ML estimates for real and hypothetical materials:

[ML-r2SCAN+U] CaCu2Fe(PO4)3 [Imma, no. 74]: electron effective mass = 18 electron masses
[ML-r2SCAN+rVV10] rhenium(0001)/FeB-type hafnium monosilicide (111) (remark: this method failed a lab check): work of separation = 4.2 J/m²
[ML-DFT (r2SCAN)] IrSn2/gallium arsenide (110) Schottky contact: interface energy = 0.9 J/m²
[ML-r2SCAN+rVV10 with HSE06 band edges] tetragonal niobium phosphide (101) contact to orthorhombic TaVO5(010) (remark: this method failed a lab check): electron barrier = 0.1 eV
[ML-hybrid DFT (HSE06)] (100)-oriented FeO2 surface [I4/m, no. 87], from the bulk band edges: ionization energy = 8.4 eV
[ML-DFT (r2SCAN)] Bi9VO16 [P4/n, no. 85]: hole mass = 4 m_e
[ML-DFT (r2SCAN)] Hf2TaIn [P4/mmm, no. 123]: plasma frequency = 4.3 eV
[ML-DFT (r2SCAN)] Zn16Ti7SiO32 [C2/m, no. 12], V_{Zn}[0] defect, zinc-rich environment: formation energy = 5.0 eV
[ML-r2SCAN+rVV10] Bi [R-3m], dilute Sb solute: heat of solution from its element = 0.1 eV
[ML-r2SCAN+rVV10] non-crystalline Al2O3-SiO2-SrO-BaO (molar ratio 60:22.4:9.6:8) (remark: a learned potential made the glass): Young's modulus = 114 GPa
[ML-DFT (r2SCAN)] Cs3Au7In10 [P-3m1, no. 164]: shear modulus = 12 GPa
[ML-r2SCAN+rVV10] amorphous Mo65Co26H6O3 at 2.171 g/cm³ (remark: a learned potential made the glass): Young's modulus = 178 GPa
[ML-r2SCAN+rVV10, with HSE06's ε∞] C7H17Cl3NOTa [P-1]: static dielectric constant = 4.0
[ML-r2SCAN+rVV10] Cs7NaPb8 [Pa-3, no. 205], temperature: 300: mean lattice thermal conductivity with one isotope of each element at 300 K by the Boltzmann equation in r2SCAN = 0.24 W/(m K)
[ML-hybrid DFT (HSE06)] (100)-oriented Zn2AsN3 surface [Cmc2_1, no. 36], from the bulk band edges: ionization energy = 6.3 eV
[ML-DFT (r2SCAN)] Mg3BN3 [P6_3/m, no. 176], 300 K: isotopically pure lattice thermal conductivity = 17 W/(m K)